Estimates, from a fitted model

Columns: ML-estimated formation enthalpy [eV/atom]; ML-estimated average volume per atom [Å³]
Fe2U3Rb6Ca2O16 = -2.7 15.74
BU3 = -0.20 17.83
PuSe2O6 = -1.8 15.08
ThRu2O6 = -2.1 12.19
PuSr2 = 0.02 45.7
PtAm6Se2S9 = -1.9 22.3
ThCo2 = -0.25 16.50
Th0.95Zr0.05S2 = -2.2 22.3